Surrogate-model predictions

According to ML-predicted r2SCAN+rVV10, P42/nmc Nb4O5(100) on Cmce KO(110) (remark: this method failed a lab check: work of separation) has an ideal work of separation of 3.57 J m-2.

According to ML-predicted r2SCAN+rVV10, the Fd-3m MgCu<sub>2</sub>(100)/Fm-3m cesium hexachloroplatinate (100) interface (remark: this method failed a lab check: work of separation) has an ideal work of separation of 0.3 J m-2.

At the ML-predicted r2SCAN+rVV10 level, the I-42d silver aluminum telluride (110)/Pna2<sub>1</sub> beryllium silicon nitride (100) interface shows an ideal work of separation of 1.81 J m-2.

According to ML-predicted r2SCAN+rVV10, the Cmcm scandium monosilicide (010)/Cmce BaB<sub>2</sub>Se<sub>6</sub>(001) interface (remark: this method failed a lab check: work of separation) has an ideal work of separation of 1.48 J m-2.

At the ML-predicted r2SCAN+rVV10 level, the Pm-3m NbIr<sub>3</sub>(100)/I-42d copper aluminum diselenide (101) interface (remark: this method failed a lab check: work of separation) shows an ideal work of separation of 2.37 J m-2.

At the ML-predicted r2SCAN+rVV10 level, Pn-3m Ag2O(110) on Pn-3m SiC2N4(110) shows an ideal work of separation of 0.52 J m-2.

At the ML-predicted r2SCAN+rVV10 level, P-3m1 Ni2In3(01-11) on Fm-3m SrS(100) (remark: this method failed a lab check: work of separation) shows an ideal work of separation of 0.61 J m-2.

According to ML-predicted r2SCAN+rVV10, iridium(111)/corundum-structured alumina(0001) (remark: this method failed a lab check: a work of adhesion's change between two substrates) has an ideal work of separation of 1.05 J m-2.

According to ML-predicted r2SCAN+rVV10, the Pm-3m Ti<sub>3</sub>AlN(110)/F-43m cadmium telluride (110) interface (remark: this method failed a lab check: work of separation) has an ideal work of separation of 2.03 J m-2.

At the ML-predicted r2SCAN+rVV10 level, strontium(111)/B-terminated magnesium diboride (10−14) (remark: this method has passed no lab check, and failed one on pairs that react) shows an ideal work of separation of 1.75 J m-2.

At the ML-predicted r2SCAN+rVV10 level, Fd-3m ZrMo2(110) on P63/mmc Ti2GaC(0001) shows an ideal work of separation of 3.93 J m-2.

At the ML-predicted r2SCAN+rVV10 level, the C2/c LSO(10-1)/Fm-3m sodium bromide (110) interface shows an ideal work of separation of 0.55 J m-2.